Values estimated by a neural network for materials that may not exist (not first-principles results)

## Ir2Si/ZnO(0001)
ML-r2SCAN results
interfacial energy: 0.50 J/m²

## amorphous Nb46Y41Cu13 oxide
ML-r2SCAN with HSE06's shift results
remark: a learned potential made the glass; this method failed a lab check
estimated Tauc bandgap E_g: 4.18 eV